Q: What does ML-r²SCAN+rVV10 give for a-La2O3-SiO2-ZrO2 (molar ratio 29.9:54.5:15.6) (remark: a learned potential made the glass)?
A: The Young's modulus E is 82 GPa.

Q: What does ML-r²SCAN+rVV10 give for a-N37H34Zr29 (mass density 2.412 g cm⁻³) (remark: a learned potential made the glass)?
A: The Young's modulus E is 163 GPa.

Q: What does ML-r²SCAN+rVV10 give for a-La2O3-SiO2-B2O3 (molar ratio 50.4:34.7:14.9) (remark: a learned potential made the glass)?
A: The Young's modulus E is 75 GPa.

Q: What does ML-r²SCAN+rVV10 give for a-In2O3-ZnO-SiO2 (molar ratio 30.7:44.4:24.8) (remark: a learned potential made the glass)?
A: The Young's modulus E is 95 GPa.

Q: What does ML-r²SCAN+rVV10 give for a-In2O3-Ga2O3-MgO (molar ratio 52.6:22.8:24.6) (remark: a learned potential made the glass)?
A: The Young's modulus E is 112 GPa.

Task: estimate the ML-r²SCAN+rVV10 result for a-B2O3-ZnO-Al2O3-HfO2 (molar ratio 55.3:30.9:7.3:6.5) (remark: a learned potential made the glass).
Answer: Young's modulus E 58 GPa

Q: What does ML-r²SCAN+rVV10 give for a-Ga0.62In0.26Zn0.12O1.44 (remark: a learned potential made the glass)?
A: The Young's modulus E is 111 GPa.

Q: What does ML-r²SCAN+rVV10 give for a-Al0.44Hf0.33Zr0.23O1.53N0.17 (remark: a learned potential made the glass)?
A: The Young's modulus E is 152 GPa.